Estimated by a model fitted to DFT

With ML-estimated r2SCAN+rVV10, we obtain for Pnnm CrB$_4$(100) on top of P-6m2 ZrTe(10-11) a work of separation of 3.7 J/m².
With ML-estimated r2SCAN+rVV10, we obtain for R-3m Ti$_8$C$_5$(01-12) on top of Pa-3 PtAs$_2$(100) (remark: this method failed a lab check: work of separation) a work of separation of 2.6 J/m².
With ML-estimated r2SCAN+rVV10, we obtain for C222$_1$ Y$_3$TaO$_7$(010) on top of P4$_2$/nmc HfO$_2$(001) a work of separation of 2 J/m².
Calculations on Pnma ZrPtGe(101) on top of Fm-3m Cu(100) with ML-estimated r2SCAN+rVV10 yield a work of separation of 3.1 J/m².
Calculations on P6$_3$/mmc Cr$_2$AlC(0001) on top of Pm-3m ThRh$_3$(111) with ML-estimated r2SCAN+rVV10 yield a work of separation of 4.9 J/m².
Calculations on P4$_1$32 Ta$_3$Al$_2$C(100) on top of P-62m Pt$_2$Ge(10-10) with ML-estimated r2SCAN+rVV10 yield a work of separation of 4.7 J/m².
Calculations on F-43m ZnSe(100) on top of I4/mmm SnF$_4$(001) with ML-estimated r2SCAN+rVV10 yield a work of separation of 0.5 J/m².
With ML-estimated r2SCAN+rVV10, we obtain for Pnma Fe3C(110) on Pm-3m TiRu(100) a work of separation of 4.5 J/m².
Calculations on Fm-3m Co$_2$FeAl(100) on top of Pnma ZrPtGe(001) with ML-estimated r2SCAN+rVV10 yield a work of separation of 4 J/m².
With ML-estimated r2SCAN+rVV10, we obtain for P-31m SrSb$_2$O$_6$(10-12) on top of Pnma CaTiO$_3$(010) a work of separation of 1.4 J/m².
With ML-estimated r2SCAN+rVV10, we obtain for Pm-3n V3Si(110) on Pm-3m Ni3Si(100) a work of separation of 5.1 J/m².
Calculations on P2$_1$/m Ir$_4$Si$_5$(001) on top of P2$_1$/c Ca$_3$WO$_6$(001) with ML-estimated r2SCAN+rVV10 (remark: this method failed a lab check: work of separation) yield a work of separation of 2 J/m².